Crystal & Symmetry & Case & Functional & Remark & Result \\
\hline
barium indium oxide Ba2In2O5 & Pbam & - & ML-r2SCAN+U & - & mean electron mass 0.31 electron masses \\
Pt & Fm-3m & dilute Ga solute & ML-r2SCAN & - & heat of solution from its element -1.84 eV \\
Pd (111) on a matlockite-structured LaOCl (001) substrate & - & - & ML-r2SCAN+rVV10 & this method failed a lab check & work of separation 0.70 J/m² \\
LuSi on O-terminated diamond(110) & - & - & ML-r2SCAN & - & interface energy -3.51 J/m² \\
Hf3Y8Si2As2N10(210) slab & P4/nmm & - & ML-r2SCAN & - & work function 2.94 eV \\
monolayer α-In2Se3 (tetrahedral In down) on PdTe2 & - & - & ML-r2SCAN+rVV10 & - & unrelaxed work of separation 0.28 J/m² \\
FeMg31CaSb2O38 & Cmcm & - & ML-r2SCAN+U & without LO-TO splitting & top optical phonon 693 cm⁻¹ \\
lead hafnium oxide Pb2HfO4 & P42/mbc & - & ML-r2SCAN & without LO-TO splitting & top optical phonon 660 cm⁻¹ \\
strontium iron germanide SrFe2Ge2 & C2/m & strontium–iron anti-site defect pair, charge: 0 & ML-r2SCAN & - & energy to exchange two nearby atoms 3.41 eV \\
ordered In0.75Ga0.25As(221) slab & P-43m & - & ML-r2SCAN+rVV10 & - & surface energy 0.86 J/m² \\
monolayer SnO on Pt3Sn(111) & - & - & ML-r2SCAN+rVV10 with HSE06 band edges & this method failed a lab check & electron barrier 1.53 eV \\
strontium calcium beryllium nitride Sr8Ca4Be3N6 & Pm & (010) facet & ML-r2SCAN & - & surface energy 0.53 J/m² \\
R-3 ZnSnF6(11-20) on R3m KNO3(11-20) & - & - & ML-r2SCAN+rVV10 with HSE06 band edges & - & valence offset (film less substrate) -2.53 eV \\
bilayer SnTe2 & - & - & ML-r2SCAN+rVV10 & this method failed a lab check & work of separation 0.323 J/m² \\
P63/mmc ZrNi3(10-11) on Fd-3m C(110) & - & - & ML-r2SCAN+rVV10 with HSE06 band edges & this method failed a lab check & electron barrier 4.30 eV \\
YNi–Si (111) interface & - & - & ML-r2SCAN with HSE06 band edges & this method failed a lab check & electron barrier 0.35 eV \\
LaTa2Ru3 intermetallic & P4/mmm & (103) facet & ML-r2SCAN & - & adsorption energy of H by r2SCAN -1.02 eV \\
Y in Ag at 700 K & - & - & ML-r2SCAN & - & free energy of segregation to grain boundaries -0.39 eV \\
NbGeO4 & Pmmn & - & ML-r2SCAN & - & predicted band gap 1.96 eV \\
gadolinium titanium nitride GdTi3N4 & I4mm & (001) facet & ML-r2SCAN & - & surface energy 1.18 J/m² \\
LaCo8Ge5 & I4/mcm & (001) surface & ML-r2SCAN & - & adsorption energy of F by r2SCAN -1.91 eV \\
C7H7CaNO6 & C2/c & - & ML-HSE06 & - & electronic permittivity 2.61 \\
Zr–α-Ga2O3 (11-20) interface & - & - & ML-r2SCAN & - & interface energy -6.21 J/m² \\
P-3m1 SrMg2Sb2(10-11) on P-3m1 BaMg2Bi2(10-11) & - & - & ML-r2SCAN+rVV10 with HSE06 band edges & - & valence offset (film less substrate) -0.57 eV \\